| crystal | symmetry | functional | cv at 298 K [kJ/(kg K)] |
|---|---|---|---|
| BeSrGe2O4 | Pbcn | ML-r²SCAN+U | 0.49 |
| VO4S | P21/c | ML-r²SCAN+U | 0.68 |
| Mn2ZnS3 | Immm | ML-DFT (r2SCAN) | 0.52 |
| BaCu2SiSeS3 | P1 | ML-r²SCAN+rVV10 | 0.39 |
| SnAuTe4 | P2/m | ML-r²SCAN+rVV10 | 0.18 |
| La2SiO4(CO3) | P-1 | ML-DFT (r2SCAN) | 0.44 |
| Ni7Ge | Fm-3m | ML-DFT (r2SCAN) | 0.38 |
| Ag6(VF6)F6 | R-3 | ML-DFT (r2SCAN) | 0.46 |
| Ra2Ge3O8 | P21 | ML-DFT (r2SCAN) | 0.31 |
| Zn2Lu5Si10SN21 | Cc | ML-DFT (r2SCAN) | 0.39 |
| NbRbOBr4 | C2 | ML-r²SCAN+rVV10 | 0.31 |
| Be2MnMgAs2S7 | Pmm2 | ML-DFT (r2SCAN) | 0.59 |